Surrogate-model predictions

ML-estimated HSE06 run on Si, Cr interstitial defect adjacent to a substitutional Sb impurity (Cr(i)–Sb(Si)) finished: complex binding energy (positive = bound) for (Sb(Si)–Cr(i))[+] from Sb(Si)[+] + Cr(i)[0] = 0.08 eV
ML-estimated HSE06 run on C-type O3Sc2, Sc-site Ge adjacent to Sc-site Ba (Ge(Sc)–Ba(Sc)) finished: complex binding energy (positive = bound) for (Ba(Sc)–Ge(Sc))[0] from Ba(Sc)[-] + Ge(Sc)[+] = 0.83 eV
ML-predicted HSE06 run on bixbyite In2O3, O vacancy defect adjacent to In-site C (Vac(O)–C(In)) finished: complex binding energy (positive = bound) for Fermi energy at the conduction band edge = 1.24 eV
estimated HSE06 run on OZn, Zn-site Na adjacent to O-site I (Na(Zn)–I(O)) finished: complex binding energy (positive = bound) for neutral pair from neutral constituents = 3.35 eV
ML-estimated HSE06 run on beta-N4Si3 (P63/m), Si-site Zr adjacent to Si-site In (Zr(Si)–In(Si)) finished: complex binding energy (positive = bound) for neutral pair from neutral constituents = 0.08 eV
ML-HSE06 run on sapphire (Al2O3), Cl interstitial defect adjacent to Al-site La (Cl(i)–La(Al)) finished: complex binding energy (positive = bound) for neutral pair from neutral constituents = 0.6 eV
ML-predicted HSE06 run on AsGa, Co interstitial defect adjacent to Ga-site Ta (Co(i)–Ta(Ga)) finished: complex binding energy (positive = bound) for (Ta(Ga)–Co(i))[+] from Ta(Ga)[0] + Co(i)[+] = 0.3 eV
ML-predicted HSE06 run on Ge, substitutional Te impurity adjacent to a substitutional Bi impurity (Te(Ge)–Bi(Ge)) finished: complex binding energy (positive = bound) for Fermi energy at the conduction band edge = 0.33 eV
surrogate HSE06 run on zincblende Si0.5Ge0.5, Ni interstitial defect adjacent to Ge-site Ag (Ni(i)–Ag(Ge)), ordered alloy phase finished: complex binding energy (positive = bound) for Fermi energy at mid-gap = 0.82 eV
estimated HSE06 run on monoclinic O2Zr, Na interstitial defect adjacent to Zr-site Ti (Na(i)–Ti(Zr)) finished: complex binding energy (positive = bound) for neutral pair from neutral constituents = 2.08 eV
surrogate HSE06 run on 4H-CSi (P63mc), C-site F adjacent to Si-site B (F(C)–B(Si)) finished: complex binding energy (positive = bound) for (B(Si)–F(C))[2+] from B(Si)[-] + F(C)[3+] = 3.14 eV
estimated HSE06 run on C (Fd-3m), P on C's site next to Sb on C's site finished: complex binding energy (positive = bound) for Fermi energy at the conduction band edge = 0.76 eV